Calculated results with some random noise added

compound & space group & case & functional & remark & result \\
\hline
monoclinic HZO (HfZrO$_{4}$) & Pc & (Al$_{\mathrm{Hf}}$–H$_{\mathrm{i}}$) defect complex, ordered alloy structure & approximate HSE06 & - & transition level above valence band (+1/0) 0.29 eV \\
rutile (titanium dioxide) & - & (Ga$_{\mathrm{Ti}}$–Ga$_{\mathrm{Ti}}$) defect complex & approximate HSE06 & sensitive to the host's soft mode; Ga_Ti–Ga_Ti can rearrange into a lower defect & binding energy (positive if they attract) (Ga_Ti(-1) + Ga_Ti(-1) → Ga_Ti–Ga_Ti(-2)) 0.14 eV \\
wurtzite gallium nitride & P6$_{3}$mc & (Mg$_{\mathrm{Ga}}$–Be$_{\mathrm{i}}$) defect complex & approximate HSE06 & - & binding energy (positive if they attract) (Fermi level at the valence band's top) 1.15 eV \\
ZB gallium arsenide & - & (In$_{\mathrm{Ga}}$–Si$_{\mathrm{As}}$) defect complex & approximate HSE06 & In_Ga–Si_As(0) may not be converged & binding energy (positive if they attract) (Fermi level at the valence band's top) 0.18 eV \\
baddeleyite-type hafnium oxide & - & (Sr$_{\mathrm{Hf}}$–H$_{\mathrm{i}}$) defect complex & approximate HSE06 & the host may rearrange around Sr_Hf–H_i(+1); the host may rearrange around Sr_Hf(0) & binding energy (positive if they attract) (Sr_Hf(0) + H_i(+1) → Sr_Hf–H_i(+1)) 0.01 eV \\
alpha-Al2O3 & R-3c & N on O's site next to N on O's site & approximate HSE06 & - & transition level above valence band (0/-1) 3.86 eV \\
beta-Ga2O3 & C2/m & In on Ga's site next to a vacancy of O & approximate HSE06 & - & binding energy (positive if they attract) (In_Ga(0) + v_O(+2) → In_Ga–v_O(+2)) 0.04 eV \\
diamond cubic silicon & - & (Al$_{\mathrm{Si}}$–O$_{\mathrm{i}}$) defect complex & approximate HSE06 & - & binding energy (positive if they attract) (between neutral defects) 0.04 eV \\
monoclinic zirconia & P2$_{1}$/c & (Al$_{\mathrm{Zr}}$–Sc$_{\mathrm{Zr}}$) defect complex & approximate HSE06 & - & binding energy (positive if they attract) (Fermi level at mid-gap) -0.27 eV \\
α-quartz silica & P3$_{2}$21 & (C$_{\mathrm{Si}}$–V$_{\mathrm{Si}}$) defect complex & approximate HSE06 & C_Si–v_Si(0) may not be converged; C_Si–v_Si can rearrange into a lower defect & binding energy (positive if they attract) (between neutral defects) 0.51 eV \\
zinc blende boron nitride & F-43m & migration of the P interstitial, q = -1 & approximate r2SCAN & The r2SCAN search in the smaller supercell gave a path whose top lies 0.3 eV above this path's highest saddle in that same cell & migration barrier (in all three dimensions) 5.53 eV \\
fluorite calcium fluoride & - & (O$_{\mathrm{F}}$–Y$_{\mathrm{Ca}}$) defect complex & approximate HSE06 & - & binding energy (positive if they attract) (O_F(-1) + Y_Ca(+1) → O_F–Y_Ca(0)) 1.13 eV \\